HfGa3 on top of diamond(111) by ML-r2SCAN => energy per unit interface area 3.04 J/m²
Zn5GeO3(NH)(NH2) (P1) by ML-r2SCAN => elastic shear modulus 26.1 GPa
C12H8FeN10 (No. 12), Co-on-C substitution by an ML model of the study of a defect (r²SCAN, against HSE06's band edges) (remark: further charges may be stable) => ΔH_f of the defect at E_F = E_VBM + E_g/2 in its most favorable growth limit 2.64 eV
Bi(0001) [R-3m]/ZnAs2(100) [P21/c] by ML-r²SCAN+rVV10 with HSE06 band edges (remark: this method failed a lab check) => Schottky barrier height for electrons 0.59 eV
VRh2Si (No. 12) by ML-r2SCAN => estimated band-gap energy 0.00 eV
CuHf7Te9As8 (No. 15) by ML-r²SCAN+rVV10 => B_0 56 GPa
amorphous Zr29.7Al8.9O38.7N22.7 by ML-r²SCAN+rVV10 (remark: a learned potential made the glass) => mass density ρ_m 5.14 g/cm3
monolayer GaTe on NiSi2(111) by ML-r²SCAN+rVV10 with HSE06 band edges (remark: this method failed a lab check) => Schottky barrier height for electrons 0.91 eV